Estimates for ideal, clean interfaces

compound & functional & remark & result \\
\hline
Pd3Sn(111) [Pm-3m]/strontium carbonate (001) [Pnma] interface & ML-estimated r2SCAN+rVV10 & this method failed a lab check: work of separation & ideal work of separation (W_sep) 0.49 J m⁻² \\
AgMg(110) in contact with yttrium tantalate (010) & ML-estimated r2SCAN+rVV10 & this method failed a lab check: a work of adhesion's change between two substrates & separation work 0.75 J m⁻² \\
barium zinc oxysulfide (001) [Cmcm]/silicon(111) [Fd-3m] interface & ML-estimated r2SCAN+rVV10 & - & ideal work of separation (W_sep) 1.27 J m⁻² \\
zirconium(10-11) [P63/mmc]/indium monotelluride (111) [Fm-3m] interface & ML-estimated r2SCAN+rVV10 & - & ideal work of separation (W_sep) 2.44 J m⁻² \\
Pnma NiGe(001) on P42/mnm GeO2(101) & ML-estimated r2SCAN+rVV10 & this method failed a lab check: work of separation & ideal work of separation (W_sep) 1.21 J m⁻² \\
Zr3AlN(001) [Cmcm]/cadmium diphosphide (110) [Pna21] interface & ML-estimated r2SCAN+rVV10 & this method failed a lab check: work of separation & ideal work of separation (W_sep) 2.12 J m⁻² \\
niobium(110) [Im-3m]/rhodium monotelluride (10-10) [P63/mmc] interface & ML-estimated r2SCAN+rVV10 & - & ideal work of separation (W_sep) 3.09 J m⁻² \\
titanium disilicide (010) [Cmcm]/indium monoselenide (0001) [P-6m2] interface & ML-estimated r2SCAN+rVV10 & this method failed a lab check: work of separation & ideal work of separation (W_sep) 1.05 J m⁻² \\
aluminum(001) in contact with strontium hafnate (001) & ML-estimated r2SCAN+rVV10 & this method failed a lab check: a work of adhesion's change between two substrates & separation work 1.35 J m⁻² \\
Cmmm Nb5B6(010) on Pm-3m LuPd(110) & ML-estimated r2SCAN+rVV10 & - & ideal work of separation (W_sep) 3.43 J m⁻² \\
sodium(111) [Im-3m]/strontium zirconate (100) [Pm-3m] interface & ML-estimated r2SCAN+rVV10 & this method failed a lab check: work of separation & ideal work of separation (W_sep) 0.8 J m⁻² \\
dysprosium(0001) [P63/mmc]/molybdenum digermanide (001) [Pnma] interface & ML-estimated r2SCAN+rVV10 & - & ideal work of separation (W_sep) 3.65 J m⁻² \\